Predictions of a model fitted to DFT (not simulated directly)

[an ML model of a dielectric-dependent hybrid + SOC] β-Al₀.₇₅In₀.₅Ga₀.₇₅O₃/β-Al₁.₅In₀.₂₅Ga₀.₂₅O₃ heterostructure, coherently strained to (001)-oriented β-Ga₂O₃ (remark: this method failed a lab check): hole barrier from the first layer into the second = 0.4 eV
[an ML model of a dielectric-dependent hybrid + SOC] KNbₓSb₁₋ₓO₃ (x = 0.5)/LaScO₃ heterostructure, coherently strained to (001)-oriented K₀.₅Ag₀.₅NbO₃ (remark: this method failed a lab check): hole barrier from the first layer into the second = -0.4 eV
[an ML model of a dielectric-dependent hybrid + SOC] CaZrₓGe₁₋ₓO₃ (x = 0.5)/CaSnO₃ heterostructure, coherently strained to (001)-oriented Sr₀.₅Ca₀.₅HfO₃ (remark: this method failed a lab check): hole barrier from the first layer into the second = 0.3 eV
[an ML model of a dielectric-dependent hybrid + SOC] BaZrₓSn₁₋ₓO₃ (x = 0.5)/BaZrO₃ heterostructure, coherently strained to (001)-oriented SrTiO₃ (remark: this method failed a lab check): hole barrier from the first layer into the second = -0.2 eV